Properties predicted by machine learning for possibly hypothetical materials

When O_P in B3As2P (Cmc2_1) is calculated with ML-HSE06 (remark: further charges may be stable), the acceptor ionization energy (0/1-) is 1.25 eV.
When PuY2Cs2S6 (C2/m) is calculated with ML-r²SCAN+rVV10, the effective mass (holes) is 2.25 mₑ.
When a film of TiTc(100) [Pm-3m] on RbTmS2(0001) [R-3m] is calculated with ML-r²SCAN+rVV10 with HSE06 band edges (remark: this method failed a lab check; 4f levels left out), the φBn is 2.95 eV.
When HoTlTe2 (R-3m) is calculated with ML-G0W0 with spin-orbit coupling (remark: 4f levels left out), the predicted VBM–CBM gap is 1.21 eV.
We ran ML-r²SCAN with HSE06 band edges on the ScRh/AlSb(110) contact (remark: this method failed a lab check) and found that its φBn is 0.87 eV.
We ran ML-r2SCAN on a (-111)-oriented C14H15BrO4S surface (P-1) (from the bulk band edges) and found that its ionization potential is 5.89 eV.
We ran ML-r²SCAN, from the Fermi surface on Ni7Re2Ga3Be3Ti3 (Pmm2) and found that its mean intraband plasma frequency is 2.78 eV.
We ran an ML model of the study of a defect (r²SCAN+rVV10, against HSE06's band edges, with one trapped carrier's self-interaction removed) on Ag_i in CaCuI3 (R-3) (remark: further charges may be stable) and found that its defect formation energy at mid-gap under the most favorable growth conditions is 1.54 eV.
When melt-quenched amorphous SnO2-Al2O3-In2O3-TiO2 (molar ratio 46.5:16.1:12.9:24.5) is calculated with ML-r2SCAN (remark: a learned potential made the glass), the zero-frequency dielectric constant is 15.0.
When Y2Cr9P6O31 (C2/c) is calculated with ML-r²SCAN+U, the electron effective mass is 12.3 mₑ.
When V_P in BeNaP (P4/nmm) is calculated with ML-r²SCAN with HSE06 band edges (remark: further charges may be stable), the acceptor ionization energy (0/1-) is 2.07 eV.
We ran ML-r²SCAN+rVV10 on CeO2(111) [Fm-3m] grown on SrAg5(0001) [P6/mmm] (remark: this method failed a lab check) and found that its interfacial work of separation is 1.25 J/m^2.
We ran ML-r2SCAN on B4Se3 (Pnnm) and found that its rigidity modulus is 41.5 GPa.
When the Ge1−xSnx (x = 0.0625)–GaAs heterointerface grown on InP(001) is calculated with ML-HSE06 with spin–orbit coupling (remark: this method failed a lab check), the valence band lineup (Ge0.9375Sn0.0625 measured from GaAs) is 0.50 eV.
When a (20-1)-oriented Sn2RhCo2 surface (C2/m) is calculated with ML-RPBE, the O adsorption energy (RPBE) is 0.61 eV.
When the TiB2/GaAs(100) contact is calculated with ML-r2SCAN, the interfacial energy is 2.24 J/m^2.